## Ti9Co2Ni2B8 in P4/mbm
ML-r²SCAN results
mean sound speed: 5.7 km/s

## Pt5YAs in No. 123
ML-r²SCAN results
cohesive energy: 5.8 eV/atom